Output of a DFT surrogate for real and hypothetical materials (not simulated directly).

CaCo$_{2}$As$_{2}$ [I4/mmm], (As_Co + Co_As) defect complex, charge: 0 | ML-r²SCAN | defect formation energy E$_{form}$ of a closely spaced antisite pair 3.48 eV
CrLa$_{2}$ [I4/mmm], (La_Cr + Cr_La) defect complex, charge: 0 | ML-r²SCAN | defect formation energy E$_{form}$ of a closely spaced antisite pair 1.54 eV
MgFeO$_{3}$ [Pnma], (Mg_Fe + Fe_Mg) defect complex, charge: 0 | ML-r2SCAN+U | defect formation energy E$_{form}$ of a closely spaced antisite pair 0.96 eV
ZrSi$_{2}$ [P6$_{2}$22], (Zr_Si + Si_Zr) defect complex, charge: 0 | ML-r²SCAN | defect formation energy E$_{form}$ of a closely spaced antisite pair 3.86 eV
Cr9Fe4P5 [Pm-3n], P and Cr on each other's sites, charge: 0 | ML-r2SCAN+rVV10 | defect formation energy E$_{form}$ of a closely spaced antisite pair 2.57 eV
CaMg5As4 [P-3m1], Mg and Ca on each other's sites, charge: 0 | ML-r²SCAN | defect formation energy E$_{form}$ of a closely spaced antisite pair 0.91 eV
Hf$_{7}$ZrO$_{16}$ [P1], (Hf_Zr + Zr_Hf) defect complex, charge: 0 | ML-r²SCAN | defect formation energy E$_{form}$ of a closely spaced antisite pair -0.05 eV
Y$_{3}$AlN [Pm-3m], (Al_Y + Y_Al) defect complex, charge: 0 | ML-r2SCAN+rVV10 | defect formation energy E$_{form}$ of a closely spaced antisite pair 5.01 eV
PtZn$_{2}$Ga [Fm-3m], (Ga_Pt + Pt_Ga) defect complex, charge: 0 | ML-r²SCAN | defect formation energy E$_{form}$ of a closely spaced antisite pair 0.74 eV
CoFe3B4 [Pm], Fe and Co on each other's sites, charge: 0 | ML-r²SCAN | defect formation energy E$_{form}$ of a closely spaced antisite pair 0.01 eV
C$_{5}$H$_{9}$N$_{5}$S [P2$_{1}$/c], (C_N + N_C) defect complex, charge: 0 | ML-r2SCAN+rVV10 | defect formation energy E$_{form}$ of a closely spaced antisite pair 0.65 eV
Ti$_{6}$Fe$_{3}$Si$_{2}$Sn$_{2}$Ge$_{2}$Pt$_{3}$ [I4/mmm], (Si_Ti + Ti_Si) defect complex, charge: 0 | ML-r²SCAN | defect formation energy E$_{form}$ of a closely spaced antisite pair 1.74 eV